Output of a DFT surrogate for possibly hypothetical materials:

We ran ML-r2SCAN on HfAg2Pd (P4/mmm) and found that its K/G is 3.27.
We ran ML-r2SCAN on LaNi2V2 (I4/mmm) and found that its K/G is 2.73.
We ran ML-r²SCAN+rVV10 on Hg2Al2O5 (Pmma) and found that its K/G is 3.08.
When Ba2Ag3TlSe4 (P-4m2) is calculated with ML-r²SCAN+rVV10, the K/G is 3.10.